For comparison, Ta0.33Nb0.67 has an ML-estimated Debye temperature of 318 K.
For comparison, NdTaTiS6 has an ML-estimated static relative permittivity of 45.
For comparison, HfC0.9408N0.0192 has an ML-estimated elastic modulus E of 470 GPa.
For comparison, Al2Cu6Ag3 has an ML-estimated Debye temperature of 268 K.
For comparison, Tb2NCl3 has an ML-estimated minimum direct gap of 4.13 eV.
For comparison, BaLa2PbO6 has an ML-estimated high-frequency dielectric constant of 4.5.
For comparison, C0.98B0.02 has an ML-estimated elastic constant C12 of 150 GPa.
For comparison, Tm0.98Sc0.02 has an ML-estimated Debye temperature of 192 K.